ML-r2SCAN+rVV10 predicts that Cd(0001) bonded to Sr-terminated SrHfO<sub>3</sub>(010) (orthorhombic perovskite structure) (remark: this method failed a lab check) has a work of separation of 0.66 J/m².

ML-r2SCAN+rVV10 gives CoAl(110) on HfSiO4(100) (zircon structure) (remark: this method failed a lab check) a work of separation of 0.99 J/m².